According to ML-r2SCAN on a learned potential's paths, V_{Nb} migration in cubic Nb3S (Pm-3n, no. 223) (path: the easiest) has a migration barrier of 1.43 eV.
At the ML-r2SCAN+rVV10 level, amorphous H43C34Si23 at 1.929 g/cm³ (remark: a learned potential made the glass) shows a formation energy of 0.00 eV/atom.
At the ML model of a dielectric-dependent hybrid+SOC level, the YLuO3/CaZrO3 interface grown on BaHf0.5Ti0.5O3(001) (remark: this method failed a lab check) shows an electron barrier from the first layer into the second of -1.14 eV.
According to ML-r2SCAN+rVV10, triclinic Mn(C3H6O)2(RhCN)2 (P-1, no. 2) has an energy of formation of -0.23 eV/atom.
According to ML-r²SCAN, the HfMo2/AlGaAs2 (001) interface has an interface energy of 0.51 J/m².
According to ML-r2SCAN with HSE06 band edges, the GdSi2/α-Ga2O3 (0001) interface (remark: this method failed a lab check; 4f levels left out) has an electron barrier of 0.22 eV.
At the ML-r²SCAN level, monoclinic CuFeO5As(110) surface (C2/c, no. 15) shows a surface energy of 0.77 J/m2.
According to ML-GGA-PBEsol, rhombohedral SnCu4Mg3 (R-3m, no. 166) has a shear modulus of 40.1 GPa.
At the ML-HSE06 level, MgPdO(VO4) (C2/c) shows a predicted band gap of 1.14 eV.
According to ML-r2SCAN+rVV10, the Al-terminated 312 MAX-structured Ti3AlC2 (0001)–Ir (001) interface (remark: this method failed a lab check) has a work of separation of 5.40 J/m².
According to ML-HSE06, triclinic PaHCl6 (P-1, no. 2) has a predicted band gap of 4.06 eV.
At the ML-r2SCAN with hybrid band edges level, the amorphous Ga0.7In0.3O1.09N0.27/1L MoS2 interface (remark: a learned potential made the glass; this method failed a lab check) shows an electron barrier of -0.31 eV.
According to ML-r2SCAN+rVV10, monolayer HfS2 on Bi(0001) has a unrelaxed work of separation of 0.29 J/m².
According to ML-r2SCAN+D3, amorphous germanium-silicon-antimony-selenium-sulfur (24 at.% Ge, 3 at.% Si, 11 at.% Sb, 33 at.% Se and 29 at.% S) (remark: a learned potential made the glass) has a formation energy of -0.24 eV/atom.
At the ML-r2SCAN with hybrid band edges level, amorphous Sc0.8Nd0.2O1.5 on monolayer MoS2 (remark: a learned potential made the glass; this method failed a lab check; 4f levels left out) shows an electron barrier of 3.17 eV.
At the ML-r²SCAN level, cubic LuTlCs2F6 (Fm-3m, no. 225) shows a mean electron mass of 0.87 m_e.